Machine-learning estimates, not calculations

## gallium(III) phosphide (GaP), interstitial Au diffusion, singly positive
ML-DFT-r2SCAN results
migration barrier: 0.51 eV

## monoclinic zirconium oxide (P21/c, No. 14), interstitial Co diffusion, doubly positive
ML-DFT-r2SCAN results
migration barrier: 3.2 eV

## silicon (Si), interstitial Ga diffusion, singly negative
ML-estimated DFT-HSE06 results
migration barrier: 0.98 eV

## bulk 2H-tungsten disulphide (P63/mmc, No. 194), interstitial Nb diffusion, triply positive
ML-estimated DFT-r2SCAN results
migration barrier: 1.55 eV

## diamond-cubic carbon (Fd-3m, No. 227), Fe–vacancy pair moving on the C sublattice, singly positive
surrogate DFT-HSE06 results
migration barrier: 8.36 eV

## corundum aluminium oxide (R-3c, No. 167), Na–vacancy pair moving on the Al sublattice, net charge -5
surrogate DFT-r2SCAN results
migration barrier: 2.5 eV

## rutile germanium oxide (P42/mnm, No. 136), interstitial vanadium diffusion, net charge +4
estimated DFT-r2SCAN results
migration barrier: 0.9 eV

## BN (P63/mmc), Pd migration by the interstitial mechanism, hexagonal, charge +2
ML-DFT-r2SCAN results
migration barrier: 0.42 eV

## garnet Y3Al5O12 (Ia-3d, No. 230), interstitial Hf diffusion, net charge +4
ML-DFT-r2SCAN results
migration barrier: 1.63 eV

## orthorhombic disilicon dinitride oxide (Cmc21, No. 36), interstitial Mo diffusion, singly positive
ML-DFT-r2SCAN results
migration barrier: 0.53 eV

## monoclinic hafnium dioxide (P21/c, No. 14), interstitial Ru diffusion, net charge 0
ML-estimated DFT-r2SCAN results
migration barrier: 2.64 eV

## fluorite-type calcium fluoride (Fm-3m, No. 225), interstitial N diffusion, triply positive
ML-estimated DFT-HSE06 results
migration barrier: 0.91 eV

## MoS2 (P63/mmc), O migration by the interstitial mechanism, bulk 2H, charge -2
ML-DFT-r2SCAN results
migration barrier: 1.49 eV

## rutile stannic oxide (P42/mnm, No. 136), interstitial S diffusion, net charge 0
ML-DFT-r2SCAN results
migration barrier: 0.74 eV

## gallium antimonide (GaSb), Sn–vacancy pair moving on the Ga sublattice, net charge 0
ML-DFT-r2SCAN results
migration barrier: 1.75 eV

## rutile titania (P42/mnm, No. 136), interstitial F diffusion, singly positive
ML-DFT-r2SCAN results
migration barrier: 1.53 eV

## ZrSiO4 (I41/amd), C migration by the interstitial mechanism, zircon-type, charge 0
ML-estimated DFT-r2SCAN results
migration barrier: 1.43 eV

## ZrN (Fm-3m), Se migration by the vacancy mechanism, rock-salt, on N's site, paired with a vacancy of N
ML-DFT-r2SCAN results
migration barrier: 4.06 eV

## wurtzite beryllia (P63mc, No. 186), interstitial Br diffusion, singly positive
ML-predicted DFT-r2SCAN results
migration barrier: 1.84 eV

## 4H-silicon carbide (P63mc, No. 186), Zr–vacancy pair moving on the C sublattice, doubly negative
surrogate DFT-HSE06 results
migration barrier: 4.4 eV

## rock-salt tantalum monocarbide (Fm-3m, No. 225), As–vacancy pair moving on the Ta sublattice
ML-predicted DFT-r2SCAN results
migration barrier: 4.41 eV

## bixbyite yttrium(III) oxide (Ia-3, No. 206), Ba–vacancy pair moving on the Y sublattice, net charge -4
estimated DFT-r2SCAN results
migration barrier: 2.73 eV

## AlAs (F-43m), Ta migration by the interstitial mechanism, zinc-blende, charge +3
ML-DFT-r2SCAN results
migration barrier: 1.69 eV

## fluorite-type nickel disilicide (Fm-3m, No. 225), Pd–vacancy pair moving on the Si sublattice
estimated DFT-r2SCAN results
migration barrier: 1.78 eV